# Machine-learning estimates for real and hypothetical materials (not first-principles results)

Compound  Symmetry  Method  Result
LaFeIn2  Cmcm  ML-r2SCAN  product of resistivity and electron mean free path along the least favourable axis 36.5 ×10⁻¹⁶ Ω m²
Sr3PdPt8  R-3m  ML-r2SCAN  Im ε_inter at ħω = 1.5 eV 33.1
UTiF6  P63  ML-r²SCAN+U+rVV10  mdh* 14.7 m_e
Cu2SiO4  I-42m  ML-HSE06  refractive index n 1.86
YFe2In10  Cmcm  ML-r2SCAN  largest intraband plasma frequency 2.73 eV
Y2LiZn2  P4/mbm  ML-r2SCAN  Im ε_inter at ħω = 0.75 eV 47.5
Pd6InZn  P4/mmm  ML-r2SCAN  R(450 nm) 61.0 %
ZnGa2Ge3P2S9  C2/c  ML-r2SCAN  Debye temperature 260 K